Output of a DFT surrogate (not first-principles results)

Formula; Symmetry; Case; Theory; Remark; Result
glassy 40.9SiO2–17Ta2O5–25.7MgO–16.4TiO2 (mol%); -; -; ML-r2SCAN meta-GGA; a learned potential made the glass; predicted energy gap including band tails 3.34 eV
NiB8Te4PdO4; Pnma, No. 62; -; ML-r2SCAN meta-GGA; -; predicted band-gap energy 0.16 eV
WIr on amorphous Al2O3; -; -; ML-r2SCAN meta-GGA; a learned potential made the glass; work per unit area to separate the interface without relaxation 2.26 J m⁻²
Ga8Al4SiAs11; Pm; -; ML-r2SCAN meta-GGA; -; formation enthalpy -0.44 eV per atom
Zr3O3N2; Cm, No. 8; Cr-for-Zr substitution; ML-HSE06 hybrid DFT; further charges may be stable; charge-state transition level (0/-1) referenced to the VBM 1.30 eV
amorphous Si57La37Ti6 oxide; -; -; an ML model of a learned potential; -; mass density ρ_m 3.97 g/cm^3
KSrAsO4·8H2O; I41md, No. 109; (100) slab, from the bulk band edges; ML-HSE06 hybrid DFT; -; ionization potential 7.47 eV
Tm3MgN; Pm-3m, No. 221; (211) slab; ML-r2SCAN meta-GGA; -; E_vac − E_F 3.05 eV
junction between Mg0.125Cd0.875S and Hg0.0625Zn0.9375Se0.125Te0.875 on a (001) In0.55Ga0.45As substrate; -; -; ML-HSE06+SOC; this method failed a lab check; VBO (Cd0.875Mg0.125S − Hg0.0625Zn0.9375Se0.125Te0.875) -1.56 eV
Ag3PO4 (110) (P-43n) grown on Sr3BiN (110) (Pm-3m); -; -; ML-r²SCAN+rVV10 with HSE06 band edges; -; VBO (Ag3PO4 − Sr3BiN) -1.84 eV
Ni (111)/monolayer MoTe2 contact; -; -; ML-r²SCAN+rVV10 with HSE06 band edges; this method failed a lab check; electron barrier height 0.71 eV
crystalline Ag3Cu/a-HfO2; -; -; ML-r2SCAN meta-GGA; a learned potential made the glass; work per unit area to separate the interface without relaxation 0.57 J m⁻²